Surrogate-model predictions

* c-Si, Mg_{Si}–Se_{Si} center: estimated DFT-HSE06 (remark: shallow levels aren't counted) E(+1/0) - E_VBM 0.08 eV
* HfO2 (Pca21), Al on Hf's site next to interstitial Co: surrogate DFT-HSE06 association energy (energy released on pairing) for neutral pair from neutral constituents 4.22 eV